Values estimated by a neural network for possibly hypothetical materials.

Calculations on a-Lu0.8Zr0.2O1.6 on top of ML WS2 with ML-r2SCAN with hybrid band edges (remark: a learned potential made the glass; this method failed a lab check) yield a conduction-band offset ΔE_c (Lu0.8Zr0.2O1.6 minus WS2) of 2.78 eV.
Calculations on a-Al0.5Zr0.5O1.27N0.32 on top of Si with ML-r2SCAN with hybrid band edges (remark: a learned potential made the glass; this method failed a lab check) yield a conduction-band offset ΔE_c (Al0.5Zr0.5O1.27N0.32 minus Si) of 0.99 eV.